Estimated by a model fitted to DFT

Calculations on P on O's site next to a vacancy of O in monoclinic HfO2 with surrogate HSE06 yield a binding energy evaluated at the host's own trapped hole's level of -3.45 eV.
Calculations on the Mn_Zr substitutional defect immediately neighbouring an interstitial F atom in monoclinic ZrO2 with surrogate HSE06 yield a fixed-charge binding energy (q = -3) of -0.22 eV.